Estimates, from a fitted model

For each compound: ML-estimated bandgap [electron volts]; ML-estimated Debye θ [kelvin]
Cs2AgBiBr3.28I2.72, 2.09 126
Ga0.4In0.6N, 1.61 459
rhombohedral LiBSe2 [R-3c, #167], 3.17 227
NbNd2S7Sc, 1.26 314
Bi3Se2NO10.94P0.06, 3.59 227
Sc2CuO4, 1.93 520
Mn4OS3, 2.78 295
MnPt6S8, 1.04 249
LaSe2Ag, 1.74 215
rhombohedral Na4CdP2 [R-3m, #166], 1.52 270
In0.8Ga0.2P, 1.62 323
AlC0.08N0.92, 5.61 952
hexagonal Cu3CdO4 [P6_3mc, #186], 1.46 310
monoclinic Cr(BrO)2 [Cc, #9], 1.41 186
YBTe2S, 1.48 197
Cd0.11Sn0.89O2, 3.76 497
NaSnAsS5 [Pbam], 2.15 222
Sn0.4Ti0.6Se2, 0.32 206
cubic Cs3TbI6 [Fm-3m, #225], 3.85 97.1
InAs0.83P0.17, 0.52 249
BaAg2Se2, 1.63 182
Al0.96In0.04Sb, 1.65 289
Mg2C0.62Si0.38, 1.04 679
Na2Mg2S3, 4.00 380
H24Cu0.94Pt0.06N8Cl2, 3.54 361
Cs3Sb1.61Bi0.39Cl9, 2.84 150
BaAg2SnTe0.8S3.2, 1.60 177
Zr0.3Sn0.7Te3, 0.49 163
Cu0.3In0.7Cr2Se4, 0.95 240
LiMgPWO7, 4.30 454
Ca2O11V4, 1.69 459
Rb2Tb4Ag7InTe12, 1.05 166